Surrogate-model predictions

With estimated HSE06, we obtain for a complex of one Zr atom in place of a host Ga atom and the Al_Ga substitutional defect at nearest-neighbour separation in α-GaN a binding energy (positive if they attract) (Al_Ga(0) + Zr_Ga(+1) → Al_Ga–Zr_Ga(+1)) of 0.01 eV.